This document contains no calculations or measurements, only machine-learned estimates of what each named method would give. Some random noise has been added.

Surrogate HSE06 puts the capture energy (drop in energy on adding one neutral interstitial to the neutral cluster) for Si containing Ni at an interstitial site attached to a monovacancy with one N substituted in its first shell at 3.0 eV.
Note on B occupying one Si site at the Si(001) face beneath a layer of Sc (hcp) (remark: an idealized interface): interface segregation energy (lowest-energy interface site minus semiconductor bulk site) with surrogate r2SCAN is -1.22 eV.
In surrogate HSE06, the defect-pair binding energy associated with the 1NN complex of a single N interstitial with a single Li atom replacing Ti in anatase TiO2 (remark: all defects neutral) is 2.3 eV.
For substitutional Be at the boundary between Si(111) and a film of Pd2Ge (Fe2P type) (remark: an idealized interface), the surrogate r2SCAN dopant segregation energy (best interface site relative to the semiconductor interior, negative if the interface is preferred) is -1.6 eV.
Applied to Pd(001)/tugarinovite-type MoO2(100) with a sheet density of 7.9e14 F atoms per cm² between film and substrate (remark: this method has passed no lab check, and failed one on pairs that react), surrogate r2SCAN+rVV10 gives the relaxed film-substrate work of separation as 0.8 J/m2.
Method: surrogate r2SCAN; property: bulk-to-interface segregation energy; structure: an interface between Sb (arsenic type) and Si(001) containing Se at a site normally held by Si (remark: an idealized interface); value: -1.56 eV.
With exchange and correlation described by surrogate r2SCAN, the impurity-modified work of separation for Ag(111) on B-ended aluminium diboride-type TiB2(0001) with 0.86 ML of Ti between them (remark: not checked against measurements) is 2.9 J/m2.
We report the surrogate r2SCAN work of separation after relaxation for the Ni(111)/ZrO2(101) (tetragonal zirconia structure) stack with B at a coverage of 1/4 ML between the layers (remark: not checked against measurements) as about 1.8 J/m².
The surrogate HSE06 number for the trap binding energy (last interstitial only, all species neutral, positive if trapped) of the Al interstitial bound to a vacancy whose nearest neighbours include two As in silicon is 5.25 eV.
Surrogate HSE06 predicts the defect-pair binding energy (all species neutral, positive for attraction) for Sn on a host lattice site as a nearest neighbour of substitutional Ru on the Ge site in germanium to be about -0.1 eV.
